Machine-learning estimates, not calculations

Within ML-estimated r2SCAN+rVV10, an Ir(111) [Fm-3m]/Co(0001) [P6<sub>3</sub>/mmc] junction is found to have a work of separation of 4.83 J/m².